Surrogate-model predictions

P63/mmc Ta3AlC2(0001) on P63/mmc Ti2InN(0001) by ML-estimated r²SCAN+rVV10 => work of separation 5.85 J/m²
Fd-3m YPt2(111) on Pm-3m Pd3Sn(111) by ML-estimated r²SCAN+rVV10 => work of separation 3.31 J/m²